Machine-learning estimates, not calculations

Immm Li2PdO2(001)/P63mc PbI2(0001) interface; ML-predicted r2SCAN+rVV10; ideal work of separation: 0.21 J/m^2
Im-3m Fe(111)/Im-3m Nb(111) interface; ML-predicted r2SCAN+rVV10; ideal work of separation: 4.78 J/m^2